# A fitted model's guesses for known or invented materials

ML-HSE06 hybrid DFT run on Ge4Te3Se (space group R3m), Li on Ge's site (remark: further charges may be stable) finished: E_CBM - E(0/−) = 0.49 eV
ML-r2SCAN meta-GGA run on Pd3Ni3Hf2 (space group No. 47) finished: transport spin polarization Pt = 3 %
ML-r2SCAN+rVV10 run on As6H8C7O15 (space group No. 4) finished: Young's modulus (Y) = 24.3 GPa
ML-r2SCAN shifted to the HSE06 gap run on NiK3H5 (space group No. 127) finished: double refraction at long wavelengths = 0.0142
ML-r2SCAN+rVV10 and r2SCAN run on MgBi2S4 (space group No. 227) finished: highest longitudinal-optic (LO) polar mode frequency = 328 cm-1
ML-r2SCAN+rVV10 shifted to the HSE06 gap run on Sr6I7Cl5 (space group No. 38) finished: refractive index at 589 nm = 1.91
ML-r2SCAN meta-GGA run on Al5Ni3Co2 (space group No. 36) finished: imaginary part of the dielectric constant due to interband transitions at 0.5 eV = 69
ML-r2SCAN+rVV10 run on InBr3 (space group C2/m) finished: elastic modulus c13 = 7 GPa
ML-r2SCAN meta-GGA run on ZnBi2 (space group P21/c), neutral Zn vacancy, Zn-rich finished: change in net magnetic moment = 0.00 μ_B
ML-r2SCAN meta-GGA run on Hf2SeS2 (space group No. 71) finished: dip position in the reflection spectrum = 498 nm
ML-r2SCAN meta-GGA run on In6Li5NaO12 (space group No. 157) finished: Young's modulus (Y) = 132 GPa
ML-r2SCAN meta-GGA run on La3Nb14Si3H3Pd3Rh12 (space group No. 119) finished: intensity reflection coefficient at 550 nm = 55.4 %
ML-r2SCAN+rVV10 with HSE06 band edges run on Pt3P2S8 (space group P-3m1), interstitial S, in the growth that favours it most (remark: further charges may be stable) finished: formation energy at the VBM for charge state +2 = 0.73 eV
ML-r2SCAN + SOC run on ZnRb3Cl5 (space group No. 140) finished: r²SCAN energy gap with spin-orbit interaction = 5.02 eV
ML-r2SCAN+rVV10 run on ScKSe4 (space group No. 72) finished: ratio of bulk modulus to shear modulus = 1.77
ML-r2SCAN meta-GGA run on AlAu3Sc2 (space group No. 194) finished: intensity reflection coefficient at 633 nm = 56.0 %